Within ML-r²SCAN, Mg15Ta10Mo5Ir12Rh18 (No. 71) is found to have a total solar absorptance of an opaque surface of 43.4 %.
Within ML-r²SCAN+rVV10, Y8GaTe3S3 (No. 166) is found to have a color coordinate L* of 67.1.
Within ML-r²SCAN, the Pb-Ga-Sn compound Pb4Ga4Sn (No. 139) is found to have a color coordinate L* of 93.4.
Within ML-r²SCAN, YGaGe (yttrium gallium germanide) (No. 129) is found to have a crystal binding energy relative to isolated atoms of 4.28 eV atom⁻¹.
S on O's site in Sc2O3 (Pbcn) (in the growth that favours it most) was studied in ML-r²SCAN with HSE06 band edges (remark: further charges may be stable), where its E_form at the VBM (q = 0) equals 1.84 eV.
Within ML-r²SCAN+rVV10, SiMo3S3 (No. 187) is found to have an interband imaginary permittivity ε″ at 3 eV of 17.7.
Within ML-r²SCAN+rVV10, Ac2Sn2O5 (actinium tin oxide) (No. 5) is found to have a crystal binding energy relative to isolated atoms of 5.94 eV atom⁻¹.
Within ML-r²SCAN+U, ZnFe2(MnO4)2(OH)2 (Pnma) is found to have a Poisson's ratio σ of 0.295.
Within ML-r²SCAN+U, ZnSe2GaO6 (P1) is found to have a stiffness coefficient c33 of 77 GPa.
Within ML-r²SCAN, LaTa2BeB2 (lanthanum tantalum beryllium boride) (No. 63) is found to have an E of 240 GPa.
Within ML-r²SCAN, the La-Zr compound La2Zr (No. 63) is found to have a B/G ratio of 1.82.
Within ML-r²SCAN, Ir2ZnB (iridium zinc boride) (No. 194) is found to have a lowest volume plasmon energy E_p of 20.3 eV.
Within ML-r²SCAN, RbSbS3 (No. 4) is found to have a r2SCAN E_g w/o SOC of 2.00 eV.
Within ML-r²SCAN, CdCu4O5 (cadmium copper oxide) (No. 156) is found to have a μ_0M_s of 0.003 T.
Within ML-r²SCAN+rVV10, CsLa2AgS4 (Cmcm) is found to have an E of 64 GPa.
Gd7Cu42Si2Ni3 (No. 65) was studied in ML-r²SCAN, where its crystal binding energy relative to isolated atoms equals 4.18 eV atom⁻¹.